These calculated values have been blurred a little, so none is exact.

The predicted electron barrier height shift for Sb substituting for Si in plane 4 (site 3, 4 Si neighbors) at the a-Ti0.50Si0.50/Si interface, sample 7, using approximate r2SCAN (VASP, relaxed, k points: 4, spin orbit: False), is -0.5 eV.
Approximate r2SCAN+rVV10 with HSE06 band edges valence band discontinuity ΔE_v (positive if higher in In2Se3-tet) for a bilayer with LaOCl on top of In2Se3-tet (remark: this method failed a lab check: barrier for holes): 2.65 eV.
The value we adopt for the approximate DFT-r2SCAN E_mig within the (0 0 1) plane of yttrium-vacancy-assisted migration of yttrium-site lanthanum in YOF (R-3m, rhombohedral, rhombohedral, charge state -3) is 3.5 eV.
For rhombohedral PdCoO2(0001) on tetragonal Ag2ZnSnS4(103) (remark: this method failed a lab check: a barrier's change between two metals on one substrate), we find the approximate r2SCAN+rVV10 with HSE06 band edges p-SBH to be about 0.79 eV.
At the approximate dielectric-dependent hybrid+SOC level, the valence band discontinuity ΔE_v (positive if higher in KTaO3) for a KTaO3/YScO3 heterostructure on a (001) SrTiO3 substrate is -0.10 eV.
[approximate DFT-r2SCAN] The E_mig within the (0 0 1) plane for germanium interstitial migration in SnO (P4/nmm, tetragonal, tetragonal, charge state +2) is about 0.40 eV.
The entry for oxygen occupying the arsenic site at the boundary between the Al0.25Ga0.75As layer and the underlying GaAs(001) (1.56·10¹⁴ at./cm²) records the approximate DFT-r2SCAN bulk-to-interface segregation energy ΔE_seg (Al0.25Ga0.75As bulk reference) as 0.0 eV.
The approximate HSE06+SOC value of the conduction band discontinuity ΔE_c (positive if higher in AlAs) for an Al0.5Ga0.5As0.8125P0.1875/AlAs heterostructure on a (001) GaAs substrate is -0.09 eV.
Question: For the complex formed by a missing indium atom and silicon on the indium site in c-In2O3 (remark: the host may rearrange around Si_In–v_In(+1)), what is the transition level ε(+1/−2) measured down from the CBM in approximate DFT-HSE06? Answer: 0.8 eV.
